Estimated by a model fitted to DFT

* SiC (space group F-43m), Zr_C bound to a nearest-neighbour C vacancy in the -1 charge state, 3C: estimated HSE06 migration energy 4.78 eV
* LiTaO3 (space group R3c), interstitial Sb atoms carrying total charge -1, rhombohedral: ML-r2SCAN kinetic barrier to long-range diffusion 0.86 eV
* GaAs (space group F-43m), F migration by the vacancy mechanism, zinc-blende, on As's site, paired with a vacancy of As, charge +1: ML-predicted r2SCAN activation energy for migration 2.52 eV
* GaP (space group F-43m), Sn on interstitial sites in charge state 0, zinc-blende: ML-estimated r2SCAN migration energy 0.81 eV
* BAs (space group F-43m), vacancy-mediated Ti_B (V_B partner) in charge state -1, zinc-blende: ML-predicted r2SCAN migration energy 3.63 eV
* ZnSe (space group F-43m), 0 state of Hf(Zn) diffusing via V(Zn), zinc-blende: ML-estimated r2SCAN migration barrier 1.6 eV
* SnO2 (space group P42/mnm), vanadium migration by the interstitial mechanism, rutile, charge +5: ML-r²SCAN migration barrier 0.61 eV
* SiGe (space group F-43m), interstitial Co in charge state 0, ordered zinc-blende: ML-r2SCAN migration enthalpy 0.39 eV